Machine-learning estimates, not calculations

estimated HSE06 gives the As_Zn-Cu_Zn pair in zincite (ZnO) (remark: shallow levels aren't counted) a E(+2/+1) − E_VBM of 1.48 eV. ML-HSE06 predicts that S on N's site next to Te on N's site in wurtzite AlN (remark: shallow levels aren't counted) has a E(+3/+2) − E_VBM of 0.28 eV. ML-estimated HSE06 predicts that the V_O defect next to the Ag_Hf substitutional defect in m-HfO2 has a reaction energy gain for Ag_Hf(-3) + v_O(+2) → Ag_Hf–v_O(-1) of 2.68 eV. ML-estimated HSE06 gives the first-neighbour pair formed by H at an interstitial site and an interstitial Cr atom in 4H-SiC (remark: shallow levels aren't counted) a 0/-1 level relative to the VBM of 3.13 eV. ML-estimated HSE06 predicts that substitutional Sb on the B site immediately neighbouring the Ca-on-B substitution in cubic BN (remark: shallow levels aren't counted) has a charge transition level (0/-1) below the conduction band minimum of 1.41 eV. ML-estimated HSE06 predicts that Cl on the F sublattice next to P substituting for F in cubic CaF2 has a binding energy (positive if they attract) (Cl_F(0) + P_F(+6) → Cl_F–P_F(+6)) of 1.75 eV. ML-estimated HSE06 gives one C atom in place of a host Ga atom in the first coordination shell of the Na-on-Ga substitution in wurtzite GaN (remark: shallow levels aren't counted) a transition level for +1/0 relative to the VBM of 0.48 eV. ML-estimated HSE06 predicts that a complex of C on the O site and a Na interstitial in corundum (Al2O3) has a binding energy of the complex formed via C_O(+2) + Na_i(+1) → C_O–Na_i(+3) of -0.28 eV. ML-estimated HSE06 gives lanthanum at a silicon site beside germanium replacing a silicon atom in β-Si3N4 a complex binding energy for total charge -4 of -1.43 eV. ML-HSE06 predicts that the Al_Ga substitutional defect and P on the O sublattice side by side in InGaZnO4 (P2/m) (an ordered alloy) has a binding energy (positive if they attract) (Al_Ga(0) + P_O(-1) → Al_Ga–P_O(-1)) of -0.13 eV. surrogate HSE06 gives a Be atom occupying a Mg site paired with a vacant O site in rock-salt MgO (remark: shallow levels aren't counted) a +1/0 charge-state transition energy above the VBM of 4.09 eV. ML-estimated DFT-HSE06 gives a complex of S at the O position and the vanadium interstitial in tetragonal strontium titanate an E<sub>b</sub> (energy cost of separating the pair) for neutral defects of 0.18 eV.